Interstitial H in AuGeAs (space group C2) was studied in ML-HSE06 (remark: further charges may be stable), where its (+/0) CTL above the VBM equals 0.41 eV.